These notes report only estimates from a machine-learned model of what the named methods would give, not calculations or measurements. Some random noise has been added.

In surrogate HSE06, the pairing energy (isolated neutral defects minus neutral pair, positive if bound) associated with a pair of adjacent defects in Ge (Fd-3m) comprising a single vanadium interstitial and the Bi-on-Ge substitution is about 0.65 eV.
In surrogate r2SCAN, the segregation energy (final minus initial energy as the dopant leaves the semiconductor interior for the best interface site) associated with HfB2 (AlB2 type) on Si(001) with N on a host lattice site at the interface (remark: an idealized interface) is -4.09 eV.
For the complex binding energy (sum of the two neutral formation energies minus that of the neutral pair) of one Zr atom in place of a host Si atom next to the Au-on-Si substitution in SiGe, ordered as zinc blende (the real alloy is random), surrogate HSE06 yields 1.2 eV.
Modelling the Cu(111)/Sc-ended aluminium diboride-type ScB2(0001) interface with O at an areal density of 5.2 nm^-2 (remark: this method has passed no lab check, and failed one on pairs that react) with surrogate r2SCAN+rVV10, one finds that the relaxed work of adhesion is 2.0 J/m2.
Surrogate HSE06 puts the association energy (energy released on pairing, with all species neutral) for N on the Ge sublattice and an interstitial Pd atom in adjacent positions in the SiGe, ordered as zinc blende (the real alloy is random) lattice at 1.5 eV.
